# A fitted model's guesses for materials that may not exist (not simulated directly)

Calculations on a Te atom occupying a B lattice site (TeB) in boron thiophosphate in I222 with ML-r2SCAN+rVV10 with HSE06 band edges (remark: further charges may be stable) yield a transition level above valence band (0/-1) of 1.83 eV.